Q: What does ML-DFT (r2SCAN) give for Bi3Cr on amorphous ZrO2 (remark: a learned potential made the glass; this method failed a lab check)?
A: The metal gate effective work function is 4.3 eV.

Q: What does ML-r2SCAN+rVV10 give for cubic Ta₆Ca₄O₁₉ in I23?
A: The B0 is 102 GPa.

Task: estimate the ML-DFT (r2SCAN) result for the (110) surface of Pd2OsZr in Fm-3m.
Answer: surface energy per unit area 1.8 J m-2

Q: What does ML-hybrid DFT (HSE06) give for orthorhombic TbNdO₃ in Pnma (remark: 4f levels left out)?
A: The predicted E_gap is 6.1 eV.

Task: estimate the ML-DFT (r2SCAN) result for amorphous Fe76Si15Ta9 oxide (remark: a learned potential made the glass).
Answer: static relative permittivity 13

Task: estimate the ML-r2SCAN+rVV10 with HSE06 band edges result for orthorhombic BaPdS₂(110) contacted by cubic ScAl₃(100) (remark: this method failed a lab check).
Answer: ΦBn 0.0 eV

Task: estimate the ML-DFT (r2SCAN) result for Mn at infinite dilution in Ag.
Answer: ΔH_sol (elemental solute reference) 0.2 eV

Q: What does an ML model of the study of adsorption in HSE06+D4 (starting from r2SCAN's structures) give for an orthorhombic AlMoB(010) slab in Cmcm?
A: The CO adsorption energy (HSE06+D4) is -1.9 eV.

Task: estimate the ML model of a dielectric-dependent hybrid+SOC result for LaScO3/BiLuO3 on NaSbO3(001) (remark: this method failed a lab check).
Answer: valence band offset Ev(first layer) − Ev(second layer) -1.1 eV

Task: estimate the ML-DFT (r2SCAN) result for amorphous Si37N49Co14 at 2.568 g/cm³ (remark: a learned potential made the glass).
Answer: static relative permittivity 8

Q: What does ML-DFT (r2SCAN) give for rhombohedral MnFr₃SO₈ in R3m?
A: The high-frequency dielectric constant is 2.8.

Q: What does ML-DFT (PBEsol) give for orthorhombic Fe₆GeB₂ in Immm?
A: The intrinsic resistivity at 300 K is 55 μΩ-cm.